bilayer ZnC4N2H4Cl2 was studied in ML-r2SCAN+rVV10 (remark: this method failed a lab check), where its separation work equals 0.291 J m⁻².
bilayer PtFe2Se3 was studied in ML-r2SCAN+rVV10 (remark: this method failed a lab check), where its separation work equals 0.370 J m⁻².
Within ML-r2SCAN+rVV10, bilayer CuSe (remark: this method failed a lab check) is found to have a separation work of 0.374 J m⁻².
bilayer LuHCl was studied in ML-r2SCAN+rVV10 (remark: this method failed a lab check), where its separation work equals 0.236 J m⁻².